Surrogate-model predictions for known or invented materials

ML-r2SCAN with HSE06 band edges run on TaRu on In2AsP(110) (remark: this method failed a lab check) finished: φBn = -0.1 eV
ML-r2SCAN with HSE06 band edges run on RhTe₂ deposited on c-BN(001) (remark: this method failed a lab check) finished: φBn = 3.5 eV